compound, space group, case, functional, remark, result
AcVO4, P2/c, -, ML-r2SCAN+rVV10, -, formation energy from the elements -3.29 eV per atom
V4MoSb4, I4/m, (110) surface, ML-r2SCAN meta-GGA, -, vacuum work function 4.33 eV
amorphous Si0.7Tm0.3O1.35N0.34/4H-SiC interface, -, -, ML-r2SCAN with hybrid band edges, a learned potential made the glass; this method failed a lab check; 4f levels left out, conduction band offset Ec(Si0.7Tm0.3O1.35N0.34) − Ec(4H-SiC) 1.87 eV
GaFe electrode on amorphous ZrO2, -, -, ML-r2SCAN meta-GGA, a learned potential made the glass; this method failed a lab check, effective work function 3.98 eV
Fe2 Pd8 Sn1, C2/m, "neutral vacant palladium site, Pd-rich", ML-r2SCAN meta-GGA, -, formation energy E_f 1.12 eV
PrZnIn, P63/mmc, -, ML-r2SCAN meta-GGA, -, B0 63 GPa
double-layer FePS4, -, -, ML-r2SCAN+rVV10, this method failed a lab check, work of separation 0.234 J m⁻²
Co1 Ge1 P1 Ru1 Zn4, R3, -, ML-r2SCAN meta-GGA, -, formation energy from the elements -0.14 eV per atom
C9H16O5, P21, for T = 300 K, ML-r2SCAN meta-GGA, -, lattice thermal conductivity κl in the absence of isotopic disorder 1.28 W/m·K
In3PaSn2Te6, C2/m, -, ML-r2SCAN+rVV10, -, formation energy from the elements -0.47 eV per atom
HfMoBi2, P63/mmc, (20-23) surface, ML-r2SCAN meta-GGA, -, surface energy per unit area 0.46 J m⁻²
ML ZrSe2 contacted by Ta (111), -, -, ML-r2SCAN+rVV10, -, energy per unit area to separate the interface into unrelaxed slabs 2.25 J m⁻²
K2 Te1, R3, -, ML-r2SCAN meta-GGA, -, clamped-ion permittivity ε∞ computed with the r2SCAN functional 3.34
CdF2 (110) on top of SiO2 (110) [I-42d], -, -, ML-r2SCAN+rVV10, this method failed a lab check, work of separation 1.97 J m⁻²
Cu1 Li3 S1 Te1(100) surface, I213, -, ML-r2SCAN+rVV10, -, E_vac − E_VBM 4.23 eV
Ni3S2 (01-12)/AlSb (100) stack, -, -, ML-r2SCAN+rVV10 with HSE06 band edges, this method failed a lab check, Schottky barrier Φn 1.16 eV
non-crystalline Zr0.71Al0.29O0.655N0.8, -, -, ML-r2SCAN+rVV10, a learned potential made the glass, E-modulus 154 GPa
amorphous Ge18Si8Se74, -, -, ML-r2SCAN+D3, a learned potential made the glass, estimated electronic band gap ignoring tail states 1.83 eV
Ga1 Ge3 Nb5(11-22) surface, P63/mcm, -, ML-r2SCAN meta-GGA, -, vacuum work function 4.24 eV
MgLi4O8, Imm2, (110) surface, an ML model of the study of adsorption in HSE06 (starting from r2SCAN's structures), -, ΔE_ads(OH) at the HSE06 level 1.22 eV
Ag1 In1 O5 Si1 Zn1, P65, -, ML-HSE06 hybrid DFT, -, estimated band gap 2.65 eV
In3 Mg1 O7 Zr1, P-1, "Mg_{i} migration, ion charge: 2, path: the easiest", ML-r2SCAN on a learned potential's paths, -, E_mig 1.20 eV
Na (110)/rutile-type SiO2 (110), -, -, ML-r2SCAN+rVV10, this method failed a lab check, work of separation 1.15 J m⁻²
Pb0.5Ba0.5TiO3/PbTi0.5Hf0.5O3 interface on Ba0.5Pb0.5TiO3(001), -, -, an ML model of a dielectric-dependent hybrid+SOC, this method failed a lab check, valence band offset Ev(Ba0.5Pb0.5TiO3) − Ev(PbHf0.5Ti0.5O3) -0.12 eV